{"compound": "MnAs3PO12", "space_group": "Cm", "method": "ML-r²SCAN+U shifted to the HSE06 gap", "α_direct at λ = 589 nm [per μm]": 0.0}
{"compound": "tantalum niobium oxide (TaNbO4)", "space_group": "P21, No. 4", "method": "ML-r²SCAN", "vib. free energy (1000 K) [meV atom⁻¹]": -201}
{"compound": "Ge1 O6 Te2", "space_group": "P21/c, No. 14", "system": "Cr_Te", "method": "ML-DD-RSH-CAM", "remark": "further charges may be stable", "Ec − ε(1-/0) [eV]": 3.08}
{"compound": "CaCoRh2", "space_group": "R-3", "method": "ML-r²SCAN", "C13 [GPa]": 79}
{"compound": "SrSn3S4", "space_group": "R3", "system": "at 300 K", "method": "ML-r²SCAN+rVV10", "percent of heat-carrying phonon scattering due to four-phonon processes": 11.0}
{"compound": "intermetallic Sc15VRu8Pt8", "space_group": "F-43m, No. 216", "method": "ML-r²SCAN", "energy of the lowest non-ferromagnetic order relative to the ferromagnetic state [meV per magnetic atom]": -3}
{"compound": "barium zirconium iron sulfide (Ba7Zr3Fe2S16)", "space_group": "I4/m, No. 87", "system": "at 300 K", "method": "ML-r²SCAN+rVV10", "heat-capacity-weighted anharmonic linewidth-to-frequency ratio in percent": 3.93}
{"compound": "As2 Ba3 O8", "space_group": "P-3m1, No. 164", "method": "ML-r²SCAN+rVV10", "C11 [GPa]": 120}
{"compound": "Mg3 O24 P4 V2 Zn6", "space_group": "Pbcm, No. 57", "system": "at 300 K", "method": "ML-r²SCAN", "lattice component of thermal conductivity (κl) [W/(m·K)]": 2.08}
{"compound": "intermetallic CrRhPt2", "space_group": "I4/mmm, No. 139", "method": "ML-r²SCAN", "interband part of Im ε(ω) at a photon energy of 5 eV": 5.74}
{"compound": "B7 Bi7 Cl2 Ni6 O26", "space_group": "Imma, No. 74", "method": "ML-r²SCAN+U", "highest zone-centre LO frequency [cm^-1]": 1348}
{"compound": "thorium oxyselenide", "space_group": "P4/nmm, No. 129", "method": "ML-HSE06", "refraction index": 2.65}
{"compound": "amorphous Ge-Bi-Sb-S (24 at.% Bi, 19 at.% Sb and 7 at.% S, balance Ge)", "method": "ML-r²SCAN+rVV10", "remark": "a learned potential made the glass", "average nearest-neighbor bond length [angstrom]": 2.689}
{"compound": "intermetallic Sm3Rh2Au2", "space_group": "Cmmm, No. 65", "method": "ML-r²SCAN", "bulk resistivity × electron mean free path [×10⁻¹⁶ Ω m²]": 19.3}
{"compound": "Ir2 La3 Ni6 Rh9 Ru3 Sr1", "space_group": "P6/mmm, No. 191", "method": "ML-r²SCAN", "interband part of Im ε(ω) at a photon energy of 0.5 eV": 110}
{"compound": "Fe2 K1 Ru6 Te2 Ti6", "space_group": "I4/mmm, No. 139", "method": "ML-r²SCAN", "electronic density of states at the Fermi level N(EF) [per eV per atom]": 0.353}
{"compound": "B1 Ca1 K1 O8 P2", "space_group": "Cc, No. 9", "method": "ML-r²SCAN shifted to the HSE06 gap", "α_direct at λ = 589 nm [per μm]": 0.0}
{"compound": "Ga1 Ge2 Hf8 Rh1", "space_group": "P4/mcc, No. 124", "method": "ML-r²SCAN", "C44 [GPa]": 83.5}
{"compound": "zinc sulfate", "space_group": "F-43m, No. 216", "system": "at 300 K", "method": "ML-r²SCAN", "κL at 100 nm grain size [W/(m·K)]": 1.64}
{"compound": "Ce1 Na1 S1 Te1", "space_group": "R3m, No. 160", "method": "ML-r²SCAN+rVV10", "energy distance to the next-lowest conduction band with the same spin orientation [eV]": 0.01}
{"compound": "As1 In1 Se1", "space_group": "Pnma, No. 62", "method": "ML-r²SCAN+rVV10", "conduction-band density-of-states effective mass [mₑ]": 0.30}
{"compound": "rubidium lead oxide (Rb2PbO4)", "space_group": "Pnma, No. 62", "method": "ML-r²SCAN and HSE06", "IR intensity summed over all modes [km/mol]": 1806}
{"compound": "Na4Ba2SrAs4", "space_group": "Immm", "method": "ML-r²SCAN+rVV10 shifted to the HSE06 gap", "refractive index extrapolated to infinite wavelength": 2.83}
{"compound": "strontium zirconium tin oxide (Sr22Zr7SnO36)", "space_group": "Pnma, No. 62", "method": "ML-r²SCAN", "density [g/cm³]": 5.11}